Surrogate-model predictions for materials that may not exist:

Task: estimate the ML-r2SCAN result for the YZn/Ge (111) interface.
Answer: interface energy -0.92 J/m²

Task: estimate the ML-r²SCAN+rVV10 with HSE06 band edges result for a film of NbSi2 (0001) on NdS2 (010), fit 3 (remark: this method failed a lab check; 4f levels left out).
Answer: electron barrier -0.12 eV

Task: estimate the ML-r²SCAN+U and HSE06 result for double perovskite La2FeCrO6 (P21/c, No. 14).
Answer: electronic permittivity 5.14

Task: estimate the ML-r2SCAN result for La4IrSi3 (P-62m).
Answer: bulk modulus 70 GPa